Machine-learning estimates, not calculations

[ML-estimated r²SCAN+rVV10] C2/m TiO(201) on P63/mmc SrCuAs(10-10) (remark: this method failed a lab check: work of separation): separation work = 1.55 J/m²
[ML-estimated r²SCAN+rVV10] P63/mmc Ta4AlC3(0001) on P4/mmm CoPt(001): separation work = 5.73 J/m²
[ML-estimated r²SCAN+rVV10] Ag3PS4(100)/Ca4Bi2O(001) interface: separation work = 0.85 J/m²
[ML-estimated r²SCAN+rVV10] P4/mmm MnPt(001) on F-43m BeTe(100) (remark: this method failed a lab check: work of separation): separation work = 1.92 J/m²
[ML-estimated r²SCAN+rVV10] CoGe2(201)/V2AlC(0001) interface: separation work = 4.33 J/m²
[ML-estimated r²SCAN+rVV10] P43212 SiO2(100) on R-3m Bi2Te2S(0001): separation work = 0.64 J/m²
[ML-estimated r²SCAN+rVV10] Pm-3n Nb3Ge(111) on Pm-3n Nb3Sn(100): separation work = 4.08 J/m²
[ML-estimated r²SCAN+rVV10] Pnma PtGe(001) on I-4 BAsO4(100) (remark: this method failed a lab check: work of separation): separation work = 0.51 J/m²
[ML-estimated r²SCAN+rVV10] Ir(001)/RuB2(210) (ruthenium diboride structure) interface (remark: this method has passed no lab check, and failed one on pairs that react): ideal work of separation (W_sep) = 4.6 J/m²
[ML-estimated r²SCAN+rVV10] YGe(001)/ZnSe(110) interface (remark: this method failed a lab check: work of separation): separation work = 0.93 J/m²
[ML-estimated r²SCAN+rVV10] Ni3Sn4(001)/CaI2(0001) interface (remark: this method failed a lab check: work of separation): separation work = 0.27 J/m²
[ML-estimated r²SCAN+rVV10] HfRu(100)/K2PdCl4(001) interface (remark: this method failed a lab check: work of separation): separation work = 1.49 J/m²
[ML-estimated r²SCAN+rVV10] β-W(110)/Pb3O4(100) interface (remark: this method failed a lab check: work of separation): separation work = 3.22 J/m²
[ML-estimated r²SCAN+rVV10] ScNiSb(110)/cubic C(111) interface: separation work = 3.68 J/m²
[ML-estimated r²SCAN+rVV10] Li(110)/Cs(110) interface: separation work = 0.36 J/m²
[ML-estimated r²SCAN+rVV10] I4/m Ti4O5(101) on Pnma GeSe(100) (remark: this method failed a lab check: work of separation): separation work = 2.07 J/m²